Rough figures, taken from calculations and perturbed at random.

Approximate r²SCAN valence band offset ΔEv (positive if lower in InP) for the interface of In0.5Ga0.5As on InP(001): about 0.4 eV.
Within the approximate r²SCAN approximation, the grain-boundary segregation free energy ΔG_seg for Li dissolved in W at 700 K takes the value about -0.89 eV.
In the approximate HSE06 description of Li at an interstitial site in low quartz (SiO₂) (remark: the host may rearrange around Li_i(-1)), the (+1/-1) level's depth below the conduction band minimum is about 0.3 eV.
Estimated binding energy (neutral pair from neutral constituents, energy cost of separating the pair) for a vacancy of As next to a vacancy of In in CuAu-I ordered InGaAs2 (P-4m2, an ordered alloy) (remark: v_In can rearrange into a lower defect) (approximate HSE06): about 1.79 eV.
Q: What is the approximate r2SCAN with HSE06 band edges Schottky barrier to the conduction band for a PdCoO₂ contact on CdTe(001) (remark: this method failed a lab check: a barrier's change between two contacts on one III–V crystal; this method failed a lab check: a barrier's change between two nitrides or other such compounds on Si or Ge)? A: 1.57 eV.
Approximate HSE06 | diffusion of the Cl_F-V_F complex in fluorite-type CaF₂ (1+ charge state) | E_mig for 3D diffusion | 0.79 eV
At the approximate r2SCAN+rVV10 with HSE06 band edges level, the Schottky barrier to the valence band for Fm-3m ZrC(100) on Pm-3m Sr3BiN(100) (remark: this method failed a lab check: a barrier's change between two metals on one substrate) is 0.29 eV.
For a system consisting of a GaP₀.₈₁₂₅Sb₀.₁₈₇₅/GaAs heterostructure (substrate: GaAs(110)), the approximate HSE06+SOC conduction band offset ΔEc (positive if lower in GaP₀.₈₁₂₅Sb₀.₁₈₇₅) is -0.3 eV.
Q: What is the approximate r²SCAN dopant energy at the interface relative to that in bulk InP for C incorporated on As or P sites at the In₀.₅Al₀.₅As/InP(001) heterojunction interface (at a coverage of 1.43 × 10¹⁴ atoms cm⁻²)? A: about -0.23 eV.
Property: separation work; system: Ag₂GeO₃(001) deposited on Si₂CN₄(100); approximate r2SCAN+rVV10 value: about 2.2 J/m2.
The E_seg (from bulk Si) that approximate r²SCAN assigns to Li as an interstitial at the interface of Si0.75Ge0.25 on Si(110) (1.19×10¹⁴ per cm²) (remark: the alloy is an ordered stand-in) is -0.1 eV.
